Estimates, from a fitted model

Columns: ML-estimated thermal conductivity [W/mK]; ML-estimated melting point [K]; ML-estimated Young's modulus [GPa]; ML-estimated modulus of compression [GPa]
Ba₂.₂₇La₀.₀₀₁F₀.₇₃ = 7.3, 995, 14, 10.8
MnAsSe3 = 3.4, 912, 44, 32.6
Li₀.₈₇Sn₀.₁₃ (space group #194) = 15, 764, 30, 19.5
Eu₃Ge₀.₉₇Sn₀.₀₃O = 1.1, 1622, 80, 59
TbSbO₄ = 5.0, 2023, 170, 158
CeS₀.₄O₁.₆ = 4.0, 2228, 140, 128
CaSn₂H₂Se₂S₂ = 0.8, 765, 31, 25.2
NaBiSO = 1.2, 1041, 60, 46.1
O0.6Se0.4 = 2.8, 544, 36, 26.2
Ba₀.₉₉Sr₀.₀₁ZrS₃ (space group #62) = 1.5, 1806, 80, 74
Sr₃Al₃N₅ = 3.4, 1929, 140, 112
SbTa2SmSe2O6 = 1.7, 1495, 110, 85
HoFeN₂ = 12, 1952, 190, 160
SrCu₂V₂O₈ = 2.1, 1443, 80, 63
Ti5Ga0.81Ge2.19 = 7.0, 1993, 200, 125
AgLuSe₂ (space group #225) = 1.0, 1460, 64, 59